Estimates, from a fitted model

Columns: ML-estimated coefficient of thermal conductivity [W/m·K]; ML-estimated heat of formation [eV/at.]
Zn3In2S2, 2.1 -0.46
CaTm4Rh2O10, 2.1 -3.00
Ta$_{2}$GaSe$_{4}$, 1.8 -0.87
SbGe$_{7}$, 4.5 0.04
BaIn$_{2}$Te$_{4}$, 0.75 -0.89
InSiS3, 1.6 -0.77
orthorhombic LiAgSe (Pnma, no. 62), 0.9 -0.72
YCdSb$_{2}$, 18 -0.71
K$_{2}$BeC$_{2}$O$_{6}$, 2.0 -2.11
KBiTe2, 0.78 -0.61
LiAl$_{2}$AgS$_{4}$, 1.6 -1.22
Li$_{2}$Tm$_{2}$B$_{2}$TeO$_{10}$, 2.4 -2.75
Cs$_{2}$YAsF$_{8}$, 0.73 -3.21
TiO1.95Se0.05, 5.2 -3.20
Pr$_{0.94}$Nd$_{0.06}$P, 2.7 -1.70
In$_{0.17}$Ga$_{0.83}$P, 20 -0.49